Estimates for ideal, clean interfaces

the I2$_1$3 Hg$_3$S$_2$Cl$_2$(100)/F$\bar{4}$3m SiC(110) interface was studied in estimated r²SCAN+rVV10, where its interfacial work of separation equals 1.71 J/m^2.
the R$\bar{3}$ Pd$_{20}$Te$_7$(01$\bar{1}$2)/Immm LiC(101) interface was studied in estimated r²SCAN+rVV10 (remark: this method failed a lab check: work of separation), where its interfacial work of separation equals 0.91 J/m^2.
Within estimated r²SCAN+rVV10, the P6/mmm LaZn$_5$(0001)/P6$_3$/mmc Ta$_4$AlC$_3$(0001) interface is found to have an interfacial work of separation of 4.09 J/m^2.
Within estimated r²SCAN+rVV10, P63/m Ti3Se4(10-10) on P4/nmm BiOCl(001) (remark: this method failed a lab check: work of separation) is found to have an interfacial work of separation of 0.74 J/m^2.
a cubic Tl2PtCl6(110)/cubic MgTe2(110) junction was studied in estimated r²SCAN+rVV10, where its interfacial work of separation equals 0.46 J/m^2.
the P6$_3$/mmc NiSb(10$\bar{1}$1)/Pbcn Rh$_2$S$_3$(100) interface was studied in estimated r²SCAN+rVV10 (remark: this method failed a lab check: work of separation), where its interfacial work of separation equals 1.79 J/m^2.
Pbcn W2C(010) on Pm-3m MgAu(100) was studied in estimated r²SCAN+rVV10, where its interfacial work of separation equals 3.13 J/m^2.
the Pa$\bar{3}$ PdSb$_2$(110)/Fm$\bar{3}$m NbC(100) interface was studied in estimated r²SCAN+rVV10, where its interfacial work of separation equals 1.45 J/m^2.
the P6$_2$22 NbGe$_2$(10$\bar{1}$0)/Pnma Ca$_2$SiO$_4$(110) interface was studied in estimated r²SCAN+rVV10 (remark: this method failed a lab check: work of separation), where its interfacial work of separation equals 0.98 J/m^2.
the P4/nmm SnO(001)/Fm$\bar{3}$m Cs$_2$TeBr$_6$(100) interface was studied in estimated r²SCAN+rVV10, where its interfacial work of separation equals 0.2 J/m^2.
Within estimated r²SCAN+rVV10, P4/mmm SrNb4O6(001) on Pm-3m TmAu(110) is found to have an interfacial work of separation of 1.79 J/m^2.
Fm-3m LaH2(111) on R-3m NaLuS2(0001) was studied in estimated r²SCAN+rVV10 (remark: this method failed a lab check: work of separation), where its interfacial work of separation equals 0.54 J/m^2.